{"formula": "BiGaO3/SrSnO3 on PbZr0.25Hf0.75O3(001)", "xc": "an ML model of a dielectric-dependent hybrid+SOC", "remark": "this method failed a lab check", "electron barrier from the first layer into the second [eV]": -0.22}
{"formula": "interface of β-Al₁.₂₅In₀.₅Ga₀.₂₅O₃ with β-Al₀.₅In₀.₂₅Ga₁.₂₅O₃, strained to β-Al₁.₅In₀.₂₅Ga₀.₂₅O₃ (2̄01)", "xc": "an ML model of a dielectric-dependent hybrid+SOC", "remark": "this method failed a lab check", "electron barrier from the first layer into the second [eV]": -0.32}
{"formula": "interface of PbZrO₃ with SrHfO₃, strained to LaInO₃ (001)", "xc": "an ML model of a dielectric-dependent hybrid+SOC", "remark": "this method failed a lab check", "electron barrier from the first layer into the second [eV]": 1.72}
{"formula": "β-AlIn0.5Ga0.5O3/β-Al0.75In0.5Ga0.75O3 on β-Al1.5Ga0.5O3(−201)", "xc": "an ML model of a dielectric-dependent hybrid+SOC", "remark": "this method failed a lab check", "electron barrier from the first layer into the second [eV]": -0.08}
{"formula": "interface of β-Ga₂O₃ with β-Al₀.₂₅Ga₁.₇₅O₃, strained to β-Al₀.₅In₀.₂₅Ga₁.₂₅O₃ (001)", "xc": "an ML model of a dielectric-dependent hybrid+SOC", "remark": "this method failed a lab check", "electron barrier from the first layer into the second [eV]": 0.18}
{"formula": "interface of β-Al₀.₅In₀.₅GaO₃ with β-Al₁.₂₅In₀.₅Ga₀.₂₅O₃, strained to β-Al₀.₂₅In₀.₅Ga₁.₂₅O₃ (2̄01)", "xc": "an ML model of a dielectric-dependent hybrid+SOC", "remark": "this method failed a lab check", "electron barrier from the first layer into the second [eV]": 0.47}
{"formula": "interface of CaZr₀.₅Sn₀.₅O₃ with LaAl₀.₅Y₀.₅O₃, strained to SrHf₀.₇₅Sn₀.₂₅O₃ (001)", "xc": "an ML model of a dielectric-dependent hybrid+SOC", "remark": "this method failed a lab check", "electron barrier from the first layer into the second [eV]": 0.75}
{"formula": "interface of K₀.₅Na₀.₅Ta₀.₂₅Nb₀.₇₅O₃ with PbZr₀.₂₅Ti₀.₇₅O₃, strained to KTaO₃ (001)", "xc": "an ML model of a dielectric-dependent hybrid+SOC", "remark": "this method failed a lab check", "electron barrier from the first layer into the second [eV]": 0.27}
{"formula": "interface of K₀.₅Ag₀.₅NbO₃ with YSc₀.₅Lu₀.₅O₃, strained to PbHfO₃ (001)", "xc": "an ML model of a dielectric-dependent hybrid+SOC", "remark": "this method failed a lab check", "electron barrier from the first layer into the second [eV]": 3.60}
{"formula": "interface of β-Al₁.₅In₀.₅O₃ with β-In₀.₂₅Ga₁.₇₅O₃, strained to β-Al₀.₂₅Ga₁.₇₅O₃ (2̄01)", "xc": "an ML model of a dielectric-dependent hybrid+SOC", "remark": "this method failed a lab check", "electron barrier from the first layer into the second [eV]": -1.03}
{"formula": "interface of β-Ga₂O₃ with β-Al₀.₂₅Ga₁.₇₅O₃, strained to β-Al₀.₅Ga₁.₅O₃ (001)", "xc": "an ML model of a dielectric-dependent hybrid+SOC", "remark": "this method failed a lab check", "electron barrier from the first layer into the second [eV]": 0.20}
{"formula": "CaZr0.5Sn0.5O3/AgTa0.5Nb0.5O3 on SrSnO3(001)", "xc": "an ML model of a dielectric-dependent hybrid+SOC", "remark": "this method failed a lab check", "electron barrier from the first layer into the second [eV]": -2.56}